Neural-network predictions for materials that may not exist:

When trigonal Mn12ZnGa2Co5Ni10 (space group P3_121) is calculated with ML-DFT-r2SCAN, the unscreened plasma energy of free electrons is 3.88 eV.